Estimates, from a fitted model

Columns: ML-estimated thermal conductivity κ [W/(m K)]; ML-estimated volume per atom [Å³]; ML-estimated bulk modulus [GPa]; ML-estimated formation enthalpy [eV per atom]
YMnP 3.8, 17.81, 98, -1.14
Ba1.3La0.001F1.7 10, 23.2, 39.9, -3.52
Nb3Mn2Se9 3.9, 21.6, 45.3, -0.93
Ba0.16Sr0.84F2 3.6, 16.76, 67, -4.22
H8N2Se 2.1, 10.47, 11.1, -0.26
PbK2Br6 0.48, 33.9, 13.7, -1.28
Ta1.128Se1.4Te0.6 4.2, 22.8, 49.9, -0.77
Ag0.5K0.5Cl 0.9, 25.4, 27.2, -1.44